Compound  Symmetry  Functional  Resistivity × MFP along the best axis [×10⁻¹⁶ Ω m²]
Au$_{2}$In$_{3}$Zn$_{3}$Ca$_{4}$  I4/mcm  ML-r2SCAN  18.4
Ti$_{5}$Ge$_{2}$Pd$_{3}$Se$_{2}$S$_{3}$  C2/c  ML-r2SCAN  27.5
Rh$_{2}$Pd$_{2}$In$_{8}$Be$_{4}$Y$_{7}$  R32  ML-r2SCAN  19.7
Ta$_{2}$ZnGaSi$_{2}$Au$_{16}$  C2  ML-r2SCAN  18.0
Zn2CoRhN8  #129  ML-r2SCAN  26.3
Pd$_{2}$SnCo$_{2}$ZrHf$_{2}$  Amm2  ML-r2SCAN  24.0
Al$_{5}$AuRu$_{4}$  P4/mmm  ML-r2SCAN  7.8
Ga$_{6}$Cu$_{2}$Ru  P$\bar{3}$m1  ML-r2SCAN  10.8
NiTiAs  Pnma  ML-r2SCAN  18.4
Sc6MgSn5  Amm2  ML-r2SCAN  23.5
Ga$_{9}$Pt$_{2}$Th$_{3}$  Immm  ML-r2SCAN  20.9
Pb$_{2}$MnS$_{4}$  Imma  ML-r2SCAN  33.4
Mg5Ga9Si6Ge10  R3m  ML-r2SCAN  42.2
Ti3O4Se2  P3m1  ML-r2SCAN+rVV10  48.0
PdCu$_{5}$Rh$_{4}$  P4/mmm  ML-r2SCAN  6.35
GeSn5  P3m1  ML-r2SCAN  156